Crystal  Theory  Remark  E-modulus [GPa]
S-Te-Ge-Sb glass (35 at.% Te, 11 at.% Ge and 9 at.% Sb, balance S)  ML-r2SCAN+rVV10  a learned potential made the glass  18
Se-S glass (14 at.% S, balance Se)  ML-r2SCAN+rVV10  a learned potential made the glass  11
zinc silicon tin indium oxide glass (Zn0.52Si0.22Sn0.15In0.11O1.425)  ML-r2SCAN+rVV10  a learned potential made the glass  96
amorphous Sr77Ge16Fe7 oxide  ML-r2SCAN+rVV10  a learned potential made the glass  57
In-Ga-Si-O glass (cation ratio In:Ga:Si = 80:12:8)  ML-r2SCAN+rVV10  a learned potential made the glass  105
amorphous Ta76Ge13Ga11 oxide  ML-r2SCAN+rVV10  a learned potential made the glass  87
Al-N-H-C glass (11 at.% N, 5 at.% H and 3 at.% C, balance Al, mass density 1.474 g cm⁻³)  ML-r2SCAN+rVV10  a learned potential made the glass  61
gallium germanium silicon oxide glass (Ga0.66Ge0.22Si0.12O1.67)  ML-r2SCAN+rVV10  a learned potential made the glass  92
Hf22.7Si17.1O21.7N38.6 glass  ML-r2SCAN+rVV10  a learned potential made the glass  166
yttrium titanium aluminum oxide glass (Y0.75Ti0.15Al0.1O1.575)  ML-r2SCAN+rVV10  a learned potential made the glass  117
non-crystalline La-Hf (7 at.% Hf, balance La, mass density 2.257 g cm⁻³)  ML-r2SCAN+rVV10  a learned potential made the glass  35
amorphous Ba72Ni16Hf12 oxide  ML-r2SCAN+rVV10  a learned potential made the glass  45
niobium bismuth oxide glass (Nb0.67Bi0.33O2.17)  ML-r2SCAN+rVV10  a learned potential made the glass  61
aluminum silicon zirconium oxide glass (Al0.64Si0.32Zr0.04O1.68)  ML-r2SCAN+rVV10  a learned potential made the glass  117
silicon lithium boron oxide glass (Si0.49Li0.37B0.14O1.375)  ML-r2SCAN+rVV10  a learned potential made the glass  62
amorphous Si75Ca17La8 oxynitride with 74% N  ML-r2SCAN+rVV10  a learned potential made the glass  155
Se-Ge-Te glass (44 at.% Ge and 10 at.% Te, balance Se)  ML-r2SCAN+rVV10  a learned potential made the glass  25
amorphous In69Te13Ge11Zn7 oxide  ML-r2SCAN+rVV10  a learned potential made the glass  93
hafnium silicon lutetium oxide glass (Hf0.65Si0.28Lu0.07O1.965)  ML-r2SCAN+rVV10  a learned potential made the glass  118
zirconium lanthanum magnesium yttrium oxide glass (Zr0.43La0.34Mg0.13Y0.1O1.65)  ML-r2SCAN+rVV10  a learned potential made the glass  109
amorphous Co47Fe27Mo17B9  ML-DFT (r2SCAN)  a learned potential made the glass; the modulus is about 15% above a fully relaxed glass's  165
non-crystalline Ni-Co-K (42 at.% Co and 13 at.% K, balance Ni)  ML-DFT (r2SCAN)  a learned potential made the glass; the modulus is about 15% above a fully relaxed glass's  69
amorphous Si69Ti31 oxynitride with 42% N  ML-r2SCAN+rVV10  a learned potential made the glass  135
melt-quenched amorphous C-N-H-Si (17 at.% N, 11 at.% H and 7 at.% Si, balance C, 3.173 g/cc)  ML-r2SCAN+rVV10  a learned potential made the glass  534
amorphous Zr66Hf23Ti11 oxide  ML-r2SCAN+rVV10  a learned potential made the glass  141
amorphous Hf74Si26  ML-DFT (r2SCAN)  a learned potential made the glass; the modulus is about 15% above a fully relaxed glass's  132
Si21.1Ba17.3Lu3.8O43.4N14.5 glass  ML-r2SCAN+rVV10  a learned potential made the glass  67
Si-K-O glass (cation ratio Si:K = 81:19)  ML-r2SCAN+rVV10  a learned potential made the glass  49
tantalum zirconium titanium oxide glass (Ta0.57Zr0.21Ti0.22O2.285)  ML-r2SCAN+rVV10  a learned potential made the glass  104
Se-Te-Ge-Si glass (21 at.% Te, 17 at.% Ge and 3 at.% Si, balance Se)  ML-r2SCAN+rVV10  a learned potential made the glass  15
amorphous (Y2O3)0.173(HfO2)0.347(Al2O3)0.16(TiO2)0.32  ML-r2SCAN+rVV10  a learned potential made the glass  132
S-Se-As-Al glass (34 at.% Se, 21 at.% As and 10 at.% Al, balance S)  ML-r2SCAN+rVV10  a learned potential made the glass  17